Estimates, from a fitted model

For each compound: ML-estimated heat conductivity [W m⁻¹ K⁻¹]; ML-estimated bulk modulus B [gigapascals]; ML-estimated Young's modulus [GPa]
Sn2Tb2W3O16 | 2.26 124 150
rhombohedral Bi0.82Sb0.18 (R-3m) | 7.6 34.5 40
Yb2TeO6 | 4.81 140 170
Cu4ErB3O10 | 3.11 103 120
Fe2S3 | 5.1 62 100
cubic PdCl (F-43m) | 9.4 41.9 31
Nd2Zr2Mn6Ge3O19 | 2.16 139 150
Sb2OsS6 | 4.61 37.7 58